Throughout this document, values are a machine-learned model's estimates of what the named functional would produce, not calculations or measurements. Some random noise has been added.

The short answer is that the surrogate r2SCAN+rVV10 work of separation for Ni(111) in contact with AlF3(11-20) (rhombohedral trifluoride structure) across an interface containing 11.6 B atoms per square nanometre (remark: this method failed a lab check: a work of adhesion's change between two substrates) is 0.4 J/m2.
The defect binding energy (pair and separate parts all uncharged, positive means bound) that surrogate HSE06 assigns to Au on the Si sublattice next to substitutional Ga in silicon is 0.91 eV.
If surrogate HSE06 is used for a complex of an extra Zn atom between lattice sites and one vanadium atom in an interstitial position at nearest-neighbour separation in HfSiO4 (I41/amd), the resulting binding energy (cost of moving the two defects far apart, all species neutral) is -0.60 eV.
Using surrogate r2SCAN, we find that the bulk-to-interface segregation energy for an interface between amorphous Si0.6Ca0.4O1.16N0.29 and SiGe(001) containing Be at a site normally held by Si (remark: an idealized interface; a learned potential made the glass) is about -0.6 eV.
Note that the surrogate r2SCAN interfacial segregation energy for the Sb-on-Si substitution located at the SiGe(001)/Rh (fcc) boundary (remark: an idealized interface) is about -1.4 eV.
The entry for a single Sc adatom and the Zn adatom on neighbouring sites in monolayer WS2 records the surrogate HSE06 binding energy (neutral pair relative to its separate neutral parts, positive if bound) as about 2.0 eV.
Estimated work of adhesion (energy per area to part the interface into relaxed surfaces, leaving the impurity where the energy is lower) for tugarinovite-type MoO2(-101) coated with Pd(001), with 5.5 atoms/nm² of Al at the boundary (remark: this method has passed no lab check, and failed one on pairs that react) (surrogate r2SCAN+rVV10): 2.1 J/m².
The short answer is that the surrogate r2SCAN best-site segregation energy for the B interstitial at the interface between Au and Si(111) (remark: an idealized interface) is -2.1 eV.
The surrogate r2SCAN+rVV10 functional places the relaxed film-substrate work of separation for an overlayer of Al3Sc(111) on anti-CdI2-type Ta2C(01-11) with O at an areal density of 2.9 nm^-2 at the buried interface (remark: this method has passed no lab check, and failed one on pairs that react) at 2.2 J/m².
The overall binding energy for the vacancy-centred SnGe2V cluster in silicon (remark: all defects neutral), according to surrogate HSE06, is 2.0 eV.
